Estimates for ideal, clean interfaces

According to ML-estimated r2SCAN+rVV10, hexagonal WSe2(0001) deposited on cubic KZnF3(110) has a work of separation (WoS) of 0.26 J/m^2.